Machine-learning estimates for possibly hypothetical materials (not simulated directly):

Sr2Sb2O2S3 (C2/m, monoclinic) by ML-HSE06 => predicted band-gap energy 1.52 eV
Sc6WO12 (R-3) by an ML model of an optimally tuned hybrid with spin-orbit coupling => predicted band-gap energy 5.18 eV
CoOF (Cmmm, orthorhombic) by ML-HSE06 => predicted band-gap energy 2.45 eV
Tl3Cu2V2O8 (P-1) by ML-HSE06 => predicted band-gap energy 2.68 eV
Y2FeS4 (Fmm2) by ML-HSE06 => predicted band-gap energy 1.93 eV
indium bismuth telluride InBiTe4 (P4/nbm, tetragonal) by ML-HSE06 => predicted band-gap energy 0.38 eV
Zn2GeSiAs4 (I-4) by ML-HSE06 => predicted band-gap energy 1.45 eV
Ca6AuO3 (P21/m) by ML-HSE06 => predicted band-gap energy 0.00 eV
ordered Cd0.25Zn0.75S (P3m1, trigonal) by ML-DD-RSH-CAM with spin-orbit coupling => predicted band-gap energy 3.40 eV
Mg2Ge3As2Te (P-4m2) by ML-HSE06 => predicted band-gap energy 0.51 eV
yttrium scandium silicide Y3ScSi3 (Cc, monoclinic) by ML-HSE06 => predicted band-gap energy 0.00 eV
rubidium potassium selenide Rb2K12Se7 (R-3, rhombohedral) by ML-DD-r²SCANH with spin-orbit coupling => predicted band-gap energy 3.96 eV